Task: estimate the ML-r2SCAN+rVV10 with HSE06 band edges result for Ag(100) on Na3OCl(100), lattice match 2 (remark: this method failed a lab check).
Answer: n-type Schottky barrier height 1.17 eV

Q: What does ML-r2SCAN meta-GGA give for the AsCoSiTe7Y4(103) surface (I4/mmm)?
A: The workfunction is 4.39 eV.